These calculated values have been blurred a little, so none is exact

crystal  symmetry  case  method  migration energy barrier Em parallel to the (0 0 1) plane [eV]
BN  P63/mmc  Ru migration by the interstitial mechanism, hexagonal, charge +2  approximate DFT-r2SCAN  2.53
aluminum nitride (AlN)  -  Crᵢ migration, 3+ charge state, unpaired electrons: 3  approximate DFT-HSE06  2